| crystal | symmetry | functional | hole eff. mass [m0] |
|---|---|---|---|
| K3La2AcSe6 | P21/m | ML-r2SCAN+rVV10 | 1.55 |